Al0.3125Ga0.6875As0.875P0.125/MgS on GaAs(001) / ML-HSE06+SOC (remark: this method failed a lab check) / hole barrier from the first layer into the second 2.42 eV
InP0.625As0.375–Ga0.3125Al0.6875As heterointerface, pseudomorphic on InP(001) / ML-HSE06+SOC (remark: this method failed a lab check) / hole barrier from the first layer into the second 0.00 eV
Sn0.125Ge0.875–Al0.25Ga0.75As0.5625Sb0.4375 heterointerface, pseudomorphic on MgS0.9375Te0.0625(110) / ML-HSE06+SOC (remark: this method failed a lab check) / hole barrier from the first layer into the second 0.41 eV
Ga0.375In0.625As–GaSb heterointerface, pseudomorphic on InP(001) / ML-HSE06+SOC (remark: this method failed a lab check) / hole barrier from the first layer into the second -0.80 eV
Si–Al0.25In0.75P heterointerface, pseudomorphic on Ge(001) / ML-HSE06+SOC (remark: this method failed a lab check) / hole barrier from the first layer into the second 0.37 eV
Al0.375Ga0.625Sb/In0.5Ga0.5As0.4375Sb0.5625 on Al0.375Ga0.625Sb(110) / ML-HSE06+SOC (remark: this method failed a lab check) / hole barrier from the first layer into the second 0.05 eV
Ge–InP heterointerface, pseudomorphic on GaAs(001) / ML-HSE06+SOC (remark: this method failed a lab check) / hole barrier from the first layer into the second 0.80 eV
InSb–Ga0.1875In0.8125As heterointerface, pseudomorphic on GaSb(001) / ML-HSE06+SOC (remark: this method failed a lab check) / hole barrier from the first layer into the second 0.83 eV
AlAs0.6875P0.3125/AlSb on Al0.125Ga0.875P(001) / ML-HSE06+SOC (remark: this method failed a lab check) / hole barrier from the first layer into the second -1.46 eV
AlSb0.5As0.5–In0.6875Ga0.3125As0.6875P0.3125 heterointerface, pseudomorphic on InP(001) / ML-HSE06+SOC (remark: this method failed a lab check) / hole barrier from the first layer into the second 0.07 eV
GaAs–Ge0.53125Si0.46875 heterointerface, pseudomorphic on AlAs(001) / ML-HSE06+SOC (remark: this method failed a lab check) / hole barrier from the first layer into the second -0.24 eV
In0.0625Al0.9375As0.3125Sb0.6875–In0.1875Al0.8125As0.5625Sb0.4375 heterointerface, pseudomorphic on Ge(110) / ML-HSE06+SOC (remark: this method failed a lab check) / hole barrier from the first layer into the second 0.20 eV
Ga0.3125In0.6875As–In0.875Ga0.125As0.1875P0.8125 heterointerface, pseudomorphic on InP(110) / ML-HSE06+SOC (remark: this method failed a lab check) / hole barrier from the first layer into the second 0.41 eV
In0.1875Al0.125Ga0.6875As0.125P0.875–GaP0.5625As0.4375 heterointerface, pseudomorphic on GaAs(001) / ML-HSE06+SOC (remark: this method failed a lab check) / hole barrier from the first layer into the second -0.23 eV
InP–In0.25Al0.3125Ga0.4375As heterointerface, pseudomorphic on InP(001) / ML-HSE06+SOC (remark: this method failed a lab check) / hole barrier from the first layer into the second -0.37 eV
AlAs0.3125P0.6875/Al0.1875Ga0.8125As0.125P0.875 on Ge(110) / ML-HSE06+SOC (remark: this method failed a lab check) / hole barrier from the first layer into the second -0.41 eV